Surrogate-model predictions for materials that may not exist:

[ML-r²SCANh] RaGa2O3S (No. 44): static dielectric constant = 11
[ML-r²SCAN+rVV10 with HSE06 band edges] Nb2CS2/ML WSi2N4 contact (remark: this method failed a lab check): electron barrier = 2.4 eV